| crystal | symmetry | functional | result |
|---|---|---|---|
| Sr2BeW3O12 | R-3m | ML-r2SCAN shifted to the HSE06 gap | refractive index along the c axis at 589 nm 2.2 |
| Au2(TeS3)2(TeS4) | #36 | ML-r2SCAN | r²SCAN energy gap without spin-orbit interaction 1.1 eV |
| MgHgSeS | R3m | ML-r2SCAN | Debye temperature (Θ_D) 192 K |
| barium diiodide (BaI2) | #164 | ML-r2SCAN+rVV10 | energy spacing of the two uppermost valence bands 0.33 eV |